Crystal	Space group	Case	Functional	Remark	Result
rhombohedral Sn₃Ir₂Se₃	No. 148	selenium antisite on the iridium site (SeIr)	ML-HSE06	further charges may be stable	ε(+/0) − E_v 0.55 eV
cubic Co₂YSb(110) slab	No. 225	-	ML-r2SCAN	-	H adsorption energy (r2SCAN) -1.01 eV
Pnma SrZnO2(001) on Pbca PdSe2(001)	-	-	ML-r2SCAN+rVV10 with HSE06 band edges	-	band offset VBM(film) − VBM(substrate) -1.62 eV
I4̄2d CuAlS₂(101)/Fm3̄m Cs₂SnCl₆(111) junction	-	-	ML-r2SCAN+rVV10	this method failed a lab check	work of separation 0.29 J/m²